Surrogate-model predictions for real and hypothetical materials (not first-principles results)

formula	symmetry	system	theory	remark	result
Ga3Cu2K	#191	-	ML-r2SCAN meta-GGA	-	shear modulus of elasticity 36.1 GPa
GaFeGd3S7	#173	iron vacancy, under the most favorable growth conditions for the defect	ML-r2SCAN+rVV10 with HSE06 band edges	further charges may be stable	formation energy with the Fermi level at midgap 0.34 eV